Surrogate-model predictions (not first-principles results).

Within ML-r²SCAN, Mo₂P₃ in C2/m is found to have an average sound velocity of 4.64 km s⁻¹.

Zr2PtLa in Cmcm was studied in ML-r²SCAN, where its average sound velocity equals 2.12 km s⁻¹.